Estimated by a model fitted to DFT

surrogate r²SCAN+rVV10 run on P6/mmm AlB2(10-12) on Pnma Ir3Si4(100) finished: W_sep = 2.3 J m-2
surrogate r²SCAN+rVV10 run on Fd-3m NdPt2(111) on Im-3m Li(111) finished: W_sep = 2.35 J m-2
surrogate r²SCAN+rVV10 run on film of FeNi3(110) on SrAs(10-10) (remark: this method failed a lab check: work of separation) finished: W_sep = 2.39 J m-2
surrogate r²SCAN+rVV10 run on film of HfB12(100) on TlF(100) (remark: this method failed a lab check: work of separation) finished: W_sep = 0.62 J m-2
surrogate r²SCAN+rVV10 run on P21/c MoO2(10-1) on Pm-3m YPd3(111) finished: W_sep = 2.03 J m-2
surrogate r²SCAN+rVV10 run on film of NbC(100) on Nb4O5(100) finished: W_sep = 3.55 J m-2
surrogate r²SCAN+rVV10 run on film of SrIn2O4(001) on CdTe(100) finished: W_sep = 0.66 J m-2
surrogate r²SCAN+rVV10 run on film of MoSi2(101) on ThGe(100) finished: W_sep = 2.48 J m-2
surrogate r²SCAN+rVV10 run on Fm-3m TaC(100) on R-3m MoB2(10-14) finished: W_sep = 2.49 J m-2
surrogate r²SCAN+rVV10 run on film of Ba4As2O(001) on TcP3(100) finished: W_sep = 0.93 J m-2
surrogate r²SCAN+rVV10 run on TiAl(101) on top of PdSi(011) (MnP type) (remark: this method has passed no lab check, and failed one on pairs that react) finished: W_sep = 2.96 J m-2
surrogate r²SCAN+rVV10 run on R-3m RbLuSe2(0001) on Fm-3m Na2S(111) finished: W_sep = 0.53 J m-2
surrogate r²SCAN+rVV10 run on film of ThNi2(10-11) on orthorhombic BiVO4(010) (remark: this method failed a lab check: work of separation) finished: W_sep = 2.08 J m-2
surrogate r²SCAN+rVV10 run on film of TiAlN2(001) [rock salt (100)] on HgF2(110) (remark: this method failed a lab check: work of separation) finished: W_sep = 4.13 J m-2
surrogate r²SCAN+rVV10 run on film of Hf(0001) on BaNiO3(10-10) (remark: this method failed a lab check: work of separation) finished: W_sep = 4.98 J m-2
surrogate r²SCAN+rVV10 run on film of CaS(100) on SrZn2As2(10-11) finished: W_sep = 0.87 J m-2